Source of all values: a machine-learned model estimating the named method's output, not calculations or measurements. Some random noise has been added.

Note that the ML-r2SCAN interface segregation energy for an interstitial Mo atom at the amorphous Ta0.6Si0.4O2.3/Si(001) interface (remark: an idealized interface; a learned potential made the glass) is 0.6 eV.
Within ML-HSE06, the interstitial-to-cluster binding energy for the complex formed when the Mn interstitial joins a monovacancy with three S substituted in its first shell in germanium (remark: all defects neutral) comes to 2.19 eV.
Note that the ML-r2SCAN interface segregation energy (referenced to the dopant inside the semiconductor, negative if the best interface site attracts it) for an extra Mn atom between lattice sites in the interfacial region of PtGe/Si(111) (remark: an idealized interface) is -1.3 eV.
In this work, the best-site segregation energy (interface minus semiconductor interior) for substitutional N at the interface that Ge(111) forms with TiGe2 (remark: an idealized interface) at the ML-r2SCAN level is -3.2 eV.
According to ML-HSE06, the trap binding energy (last interstitial only, all species neutral, positive if trapped) for an interstitial Ni atom bound to a vacancy whose nearest neighbours include three Be in silicon equals 2.1 eV.
What does ML-HSE06 give for the total binding energy (energy released on assembling the neutral cluster from isolated neutral defects) of a complex of one vacancy and two Ge and two Sn on adjoining lattice sites in Si (Fd-3m)? 2.66 eV.
In this work, the binding energy (energy released when two neutral defects form a neutral pair) for SiGe, ordered as zinc blende (the real alloy is random) containing a single Nb interstitial and Ru occupying one Si site as nearest neighbours at the ML-HSE06 level is 1.6 eV.
Checked the ML-HSE06 pair binding energy (energy of the isolated neutral defects minus that of the neutral pair) for Br substituting for O and substitutional Mg on the La site in adjacent positions in the hexagonal La2O3 lattice and got 4.3 eV.
Estimated interstitial trapping energy for a monovacancy with four Sn substituted in its first shell in germanium with an interstitial W atom attached (remark: all defects neutral) (ML-HSE06): 2.21 eV.
